Surrogate-model predictions

formula & case & method & remark & result \\
\hline
α-quartz SiO2 & interstitial Cu next to interstitial H & estimated HSE06 & shallow levels aren't counted & 0/-2 thermodynamic level (from VBM) 7.19 eV \\
monoclinic HfO2 & H_i defect in the first coordination shell of an extra Co atom between lattice sites & ML-predicted HSE06 & shallow levels aren't counted & location of ε(+4/+3) above the valence band edge 1.14 eV \\
rutile SnO2 & Be_i defect adjacent to a single H interstitial & estimated HSE06 & shallow levels aren't counted & +3/+1 charge-state transition energy above the VBM 2.66 eV \\
hexagonal GeO2 & first-neighbour pair formed by S on the O sublattice and As occupying one O site & surrogate HSE06 & shallow levels aren't counted & thermodynamic charge transition level (+3/+2) from the valence band 0.95 eV \\